| compound | functional | remark | Schottky barrier height for electrons [eV] |
|---|---|---|---|
| Fm-3m Ag(111) on P3221 CaIr2P2(10-10) | ML-r2SCAN+rVV10 with HSE06 band edges | this method failed a lab check | 0.47 |
| P4/mmm Ba2Nb5O9(001) on F-43m GaSb(110) | ML-r2SCAN+rVV10 with HSE06 band edges | this method failed a lab check | 0.43 |
| NbP (001) on a trigonal GeO$_2$ (10$\bar{1}$0) substrate | ML-r2SCAN+rVV10 with HSE06 band edges | this method failed a lab check | 0.79 |
| Nb$_3$Se$_4$ (10$\bar{1}$0) on a BaS (100) substrate | ML-r2SCAN+rVV10 with HSE06 band edges | this method failed a lab check | 0.62 |
| P-6m2 WN(10-12) on P-4m2 AlInAs2(100) [zincblende (110)] | ML-r2SCAN+rVV10 with HSE06 band edges | this method failed a lab check | 0.54 |
| Ag$_3$Sn (100) on a hexagonal ZnS (10$\bar{1}$0) [4H polytype] substrate | ML-r2SCAN+rVV10 with HSE06 band edges | this method failed a lab check | 1.69 |
| LaPd$_3$ (111) on a SrS (100) substrate | ML-r2SCAN+rVV10 with HSE06 band edges | this method failed a lab check | 0.78 |
| Ag (110) on a RuAs$_2$ (010) substrate, coincidence cell 2 | ML-r2SCAN+rVV10 with HSE06 band edges | this method failed a lab check | 0.11 |
| W$_2$B (001) on a RuAl$_2$ (101) substrate | ML-r2SCAN+rVV10 with HSE06 band edges | this method failed a lab check | 0.73 |
| Hf (0001) on a NdAlO$_3$ (01$\bar{1}$2) substrate | ML-r2SCAN+rVV10 with HSE06 band edges | this method failed a lab check; 4f levels left out | 1.96 |
| hexagonal NbN (10$\bar{1}$0) on a ZrS$_2$ (0001) substrate | ML-r2SCAN+rVV10 with HSE06 band edges | this method failed a lab check | 0.62 |
| NdTe (100) on a NaCl (100) substrate | ML-r2SCAN+rVV10 with HSE06 band edges | this method failed a lab check; 4f levels left out | 1.33 |
| Cmcm ZrSi2(010) on Pnnm In4Te3(010) | ML-r2SCAN+rVV10 with HSE06 band edges | this method failed a lab check | 0.17 |
| ScPd$_3$ (100) on a Zn$_2$SnO$_4$ (001) [spinel (100)] substrate | ML-r2SCAN+rVV10 with HSE06 band edges | this method failed a lab check | -0.09 |
| LuPd (110) on a Si (111) substrate | ML-r2SCAN+rVV10 with HSE06 band edges | this method failed a lab check | 0.51 |
| NbB (111) on an Er$_2$O$_2$Se (0001) substrate | ML-r2SCAN+rVV10 with HSE06 band edges | this method failed a lab check; 4f levels left out | 1.21 |